Task: estimate the ML-DFT (r2SCAN) result for orthorhombic La8MgAl2 [Immm].
Answer: ε1 at 633 nm -12.8

Q: What does ML-DFT (r2SCAN) give for rhombohedral Sr6Y6ScInO18 [R-3]?
A: The B/G is 1.87.

Task: estimate the ML-r²SCAN+rVV10 result for C8H10CuN8O6 [P-1].
Answer: formation energy with SOC -0.26 eV atom⁻¹

Task: estimate the ML-r²SCAN+rVV10 result for triclinic Ca7H11TeN5Se7 [P-1].
Answer: elastic constant C12 21 GPa